Estimated by a model fitted to DFT

formula, method, remark, W_sep [J m-2]
Fm-3m Ag(110) on P6/mmm VB2(10-12), ML-r2SCAN+rVV10, -, 2.63
P63/mmc Ti3Al(0001) on P63/mmc Pm(0001), ML-r2SCAN+rVV10, -, 2.82
monoclinic MoO2(100) grown on hexagonal Ru(0001), ML-r2SCAN+rVV10, -, 2.57
cubic YSe(100) grown on tetragonal Cu2ZnGeSe4(001), ML-r2SCAN+rVV10, this method failed a lab check: work of separation, 1.02
cubic LaSn3(100) grown on bcc Li(100), ML-r2SCAN+rVV10, -, 1.92
trigonal Ti3O(0001) grown on bcc Nb(110), ML-r2SCAN+rVV10, -, 4.39
fcc Cu(100) grown on β-FeSi2(010), ML-r2SCAN+rVV10, this method failed a lab check: work of separation, 2.45
Al(001) on top of YAlO3(100) (orthorhombic perovskite structure), ML-r2SCAN+rVV10, this method failed a lab check: a work of adhesion's change between two substrates, 1.36
tetragonal Nb4O5(100) grown on tetragonal FePt(101), ML-r2SCAN+rVV10, -, 3.57
tetragonal Co2B(110) grown on α-MoGe2(001), ML-r2SCAN+rVV10, -, 4.15
Sc(0001) on top of Hf-terminated HfB2(0001) (aluminium diboride structure), ML-r2SCAN+rVV10, "this method has passed no lab check, and failed one on pairs that react", 3.71
tetragonal AlInP2(100) [zincblende (110)] grown on fluorite CaF2(110), ML-r2SCAN+rVV10, -, 1.25
Cmcm Hf3AlN(001) on Pnnm Bi2O2S(110), ML-r2SCAN+rVV10, this method failed a lab check: work of separation, 2.54
Pnma Ca2Ge(100) on F-43m BP(110), ML-r2SCAN+rVV10, -, 1.12
Os(0001) on top of CaWO4(112) (scheelite structure), ML-r2SCAN+rVV10, this method failed a lab check: a work of adhesion's change between two substrates, 0.89
hexagonal MgB2(10-11) grown on rutile IrO2(110), ML-r2SCAN+rVV10, -, 3.5
Fd-3m LaRh2(100) on Fd-3m LaRu2(100), ML-r2SCAN+rVV10, -, 3.72
hexagonal Co(0001) grown on tetragonal BaSe3(101), ML-r2SCAN+rVV10, this method failed a lab check: work of separation, 1.85
hexagonal AuSn(10-11) grown on CsCl-type SmRh(111), ML-r2SCAN+rVV10, -, 2.66
Fm-3m InTe(111) on R3m NiS(11-20), ML-r2SCAN+rVV10, -, 1.05
hexagonal MoN(10-11) grown on hexagonal V2AlC(0001), ML-r2SCAN+rVV10, -, 4.86
P42/mnm CrO2(100) on P-62m CaAgAs(10-10), ML-r2SCAN+rVV10, this method failed a lab check: work of separation, 1.71
Fm-3m ZrO2(110) on Fm-3m HoN(100), ML-r2SCAN+rVV10, -, 1.87
Ir(111) on top of B-terminated ScB2(0001) (aluminium diboride structure), ML-r2SCAN+rVV10, "this method has passed no lab check, and failed one on pairs that react", 5.22